ML-r2SCAN+rVV10 predicts that non-crystalline Zn24.1Ta14.8O61.1 (remark: a learned potential made the glass) has a Young's modulus of 92 GPa.